Estimates, from a fitted model

# ML-estimated bulk modulus [gigapascals]; ML-estimated hardness [HV]
Sb₃TeSe = 42 102
V₈C = 190 684
SmGaO₃ = 190 1029
Cd6In3As7Se18 = 36 126
TbRu4As12 = 140 794
Al₂F₃.₆H₀.₄₀₈O₂.₄Si₀.₉₃₅ = 90 900
RbEu(FeP)₄ = 62 648
GdRh₂B₂C = 190 987
SrPt₀.₉₇Zn₀.₀₃Ge = 80 339
Lu(BrO₃)₃ = 33 277
Gd₀.₃Eu₀.₇Cd = 34 108
Co₀.₉₇Mn₀.₀₃O₂H₂ = 53 327
Re₇Sn₃ = 230 695
GaTiIr (space group P6₃/mmc) = 190 713
V₂Te₃S₁₂ = 19 132
BeGa₂S₄ = 62 498
Mn₃In = 70 405
NdCu₂Si₂ = 110 474
Br3AsO6 = 18 200
ZrCl6O23 = 18 153
Ti₄CdO (space group I4₁md) = 150 634
PrAu₁.₁In₀.₉ = 79 358
Ir₂N = 340 1121
Cd₂Si = 63 311